Crystal; Symmetry; Case; Theory; Remark; Result
amorphous Si63Ta24Gd13 oxynitride with 7% N; -; -; ML-r²SCAN; a learned potential made the glass; form. energy -2.83 eV atom⁻¹
Ti2Cr3Si; R-3m; -; ML-r²SCAN; -; ΔE_f -0.19 eV atom⁻¹
strontium aluminum silicide (SrAl3Si); I4mm; -; ML-r²SCAN, quasi-harmonic to first order; -; α_V/3 at 300 K (r2SCAN) 15.9 ×10⁻⁶ K⁻¹
zinc scandium aluminum oxide (Zn3ScAlO6); R3m; (11-20) facet, from the bulk band edges; ML-r²SCAN; -; ionization energy 5.86 eV